Rough figures, taken from calculations and perturbed at random

approximate HSE predicts that Sn on Hf's site next to Sn on Hf's site in monoclinic HfO2 in P21/c has a binding energy (positive if they attract) (Sn_Hf(0) + Sn_Hf(+1) → Sn_Hf–Sn_Hf(+1)) of 0.28 eV.